# Surrogate-model predictions for materials that may not exist (not calculations)

* tetragonal NbPd₄Rh₄ [No. 139]: ML-r²SCAN smallest eigenvalue of the unscreened plasma frequency tensor 4.73 eV
* tetragonal Ag₄BiTe₅ [No. 87]: ML-r²SCAN+rVV10 smallest eigenvalue of the unscreened plasma frequency tensor 3.94 eV
* ZrGeSi [Fdd2]: ML-r²SCAN smallest eigenvalue of the unscreened plasma frequency tensor 4.96 eV
* Y4LaSn8 [Pmm2]: ML-r²SCAN smallest eigenvalue of the unscreened plasma frequency tensor 1.93 eV
* monoclinic La₃TiAg₂Sn₁₂Os₆ [No. 11]: ML-r²SCAN smallest eigenvalue of the unscreened plasma frequency tensor 1.34 eV
* tetragonal Lu₄Ga₃Cu [No. 123]: ML-r²SCAN smallest eigenvalue of the unscreened plasma frequency tensor 3.09 eV
* PdRu5Ga6 [Imm2]: ML-r²SCAN smallest eigenvalue of the unscreened plasma frequency tensor 3.78 eV
* orthorhombic Sc₂Pt₄AlGe [No. 38]: ML-r²SCAN smallest eigenvalue of the unscreened plasma frequency tensor 2.37 eV
* rhombohedral Mn₅Al₄CuSn₃Ir₂ [No. 146]: ML-r²SCAN smallest eigenvalue of the unscreened plasma frequency tensor 2.15 eV
* hexagonal HfZrSn [No. 189]: ML-r²SCAN smallest eigenvalue of the unscreened plasma frequency tensor 1.84 eV
* Co2Sr3Zn3 [Immm]: ML-r²SCAN smallest eigenvalue of the unscreened plasma frequency tensor 1.74 eV
* monoclinic ThTi₃S₄ [No. 11]: ML-r²SCAN smallest eigenvalue of the unscreened plasma frequency tensor 1.76 eV